Predictions of a model fitted to DFT for real and hypothetical materials (not simulated directly).

| Formula | Symmetry | Theory | Phonon contribution to the Helmholtz free energy (T = 1000 K) [meV atom⁻¹] |
|---|---|---|---|
| Au6MnHf | C2/m, monoclinic | ML-r²SCAN | -533 |
| PdSi | Pnma | ML-r²SCAN | -337 |
| PuSrRb2O4 | P2/m, monoclinic | ML-r²SCAN | -352 |
| Nb2MnO6 | P-1, triclinic | ML-r²SCAN | -209 |
| Mg2B2Se5 | P-3m1, trigonal | ML-r²SCAN+rVV10 | -322 |
| AlZnTlF6 | Imma, orthorhombic | ML-r²SCAN | -309 |
| OsCrVTi2O9 | R-3m, rhombohedral | ML-r²SCAN+U | -175 |
| Ge3C2O25Ta6 | P-31c, trigonal | ML-r²SCAN | -183 |
| PuNa5O6 | C2/m, monoclinic | ML-r²SCAN | -260 |
| IrSrSb6 | P4/nmm, tetragonal | ML-r²SCAN+rVV10 | -509 |
| VAlAsO6 | P42nm, tetragonal | ML-r²SCAN+U+rVV10 | -124 |
| ZnCa2F6 | Pnnm, orthorhombic | ML-r²SCAN | -304 |